{"formula": "Ni3Ag", "sg": "Pm-3n", "xc": "ML-DFT-r2SCAN", "vibrational free energy (298 K) [meV/atom]": -15}
{"formula": "V3Ti8ScLa4O24", "sg": "R-3", "xc": "ML-DFT-r2SCAN", "volume [Å³ per atom]": 11.6}
{"formula": "scheelite-type SrZnF4(001)/cubic InP(110)", "xc": "ML-r2SCAN+rVV10 with HSE06 band edges", "conduction offset (film less substrate) [eV]": 1.42}
{"formula": "C5H3CdN5O2", "sg": "P21/c", "xc": "ML-r2SCAN+rVV10", "distance to the next conduction band [eV]": 0.00}
{"formula": "C12H11Cl2Ge5O2", "sg": "P-1", "xc": "ML-r2SCAN + spin-orbit coupling", "conduction spin splitting coefficient α [eV Å]": 0.0000}
{"formula": "MgV3Cu3", "sg": "Cmmm", "xc": "ML-DFT-r2SCAN", "Young's modulus [GPa]": 124}
{"formula": "LaSr3Ge8", "sg": "R3m", "xc": "ML-DFT-r2SCAN", "mean sound speed [km/s]": 2.71}
{"formula": "Bi2LuNaCs2", "sg": "Ibam", "xc": "ML-r2SCAN+rVV10 shifted to the HSE06 gap", "birefringence at long wavelengths": 0.154}
{"formula": "Er2Ta10Fe2Si2B6C", "sg": "P3m1", "xc": "ML-DFT-r2SCAN", "rms Fermi velocity [×10⁵ m/s]": 2.57}
{"formula": "pyroxene-type BiGaO3(001) on a tetragonal SnO2(100) substrate, coincidence cell 2", "xc": "ML-r2SCAN+rVV10", "shortest distance across [Å]": 1.98}
{"formula": "lithium yttrium polyphosphate", "sg": "C2/c", "xc": "ML-DFT-r2SCAN", "hole density of states mass [m_e]": 15.9}
{"formula": "Ga2Te2SF5", "sg": "Pnnm", "case": "at a temperature of 300 K", "xc": "ML-r2SCAN+rVV10", "median speed (heat carriers) [km/s]": 1.92}
{"formula": "PtPdHfSc", "sg": "F-43m", "xc": "ML-DFT-r2SCAN", "unscreened plasma energy of free electrons [eV]": 5.80}
{"formula": "double perovskite GdSr2SbO6", "case": "at a temperature of 300 K", "xc": "ML-DFT-r2SCAN", "lattice thermal conductivity [W/(m K)]": 3.18}
{"formula": "Fe3Pr3Ca9O10", "sg": "P1", "xc": "ML-DFT-r2SCAN", "remark": "4f moments left out", "magnetisation [T]": 0.005}
{"formula": "La3Hf", "sg": "Pmmn", "xc": "ML-DFT-r2SCAN", "states at the Fermi level [per eV per atom]": 1.27}